| Compound | Space group | System | Method | Remark | Predicted gap at face [eV] |
|---|---|---|---|---|---|
| SmCsP<sub>4</sub>O<sub>12</sub> | P2<sub>1</sub>/c | (010) facet | ML-r²SCAN | 4f levels left out | 5.81 |
| Ba<sub>3</sub>AcO<sub>3</sub>As | P6<sub>3</sub>/mmc | (0001) facet | ML-r²SCAN | - | 0.29 |